About these data: all values are estimated by a machine-learned model of the named method and are neither calculated nor measured. Some random noise has been added.

Method: estimated r²SCAN+rVV10; property: work of separation; structure: the Nb(110)-on-LiTaO$_3$(10$\bar{1}$0) interface carrying S at 0.78 monolayer coverage (remark: this method failed a lab check: a work of adhesion's change between two substrates); value: 0.3 J/m2.
Estimated r²SCAN+rVV10 puts the film-substrate work of separation (including relaxation, with the impurity remaining on the surface where it is more stable) for the Ti(0001)/Ga-terminated Ti$_2$GaC(0001) interface after the addition of 5.3 atoms of C per square nanometre (remark: this method has passed no lab check, and failed one on pairs that react) at 3.6 J/m2.
For the dopant segregation energy (positive if the dopant prefers the semiconductor interior to every interface site) for one Nb atom in an interstitial position at the interface between BeAu and Si(111) (remark: an idealized interface), the estimated r2SCAN value is -1.9 eV.
Our estimated HSE06 estimate of the binding energy E_b for neutral pair from neutral constituents (energy cost of separating the pair) for the boron-magnesium pair (B_Ge–Mg_Ge) in α-Ge is 0.6 eV.
In the case of an interface between Sr (fcc) and Si(111) containing interstitial Zn (remark: an idealized interface), the dopant segregation energy (positive if the dopant prefers the semiconductor interior to every interface site) from estimated r2SCAN is -2.71 eV.
Here the dopant segregation energy for P on a host lattice site where Ti$_5$Si$_3$ meets Ge(001) (remark: an idealized interface) is given by estimated r2SCAN as -1.9 eV.
Result for a La_Hf-Ni_i pair in zircon-type HfSiO4, estimated HSE06 level, binding energy (positive if they attract) (between neutral defects): 6.3 eV.
